Estimated by a model fitted to DFT

Compound	Space group	Case	Theory	Remark	Result
zinc blende GeSi	-	sodium–boron complex (Na_i–B_Ge), ordered alloy	estimated HSE06	-	binding energy (positive if they attract) (Fermi level at mid-gap) 0.29 eV
monoclinic O2Zr	P2_1/c	vanadium at an interstitial site adjacent to a calcium-for-zirconium substitution	estimated HSE06	-	binding energy (positive if they attract) (Ca_Zr(-2) + vanadium_i(+1) → Ca_Zr–vanadium_i(-1)) 0.81 eV
diamond cubic Si	Fd-3m	C on Si's site next to Pd on Si's site	ML-estimated HSE06	-	binding energy (positive if they attract) (C_Si(0) + Pd_Si(0) → C_Si–Pd_Si(0)) 0.62 eV
antiferrodistortive O3SrTi	-	cobalt–vacancy complex (Co_i–V_Ti)	estimated HSE06	shallow levels aren't counted	transition level above valence band (+1/-1) 1.12 eV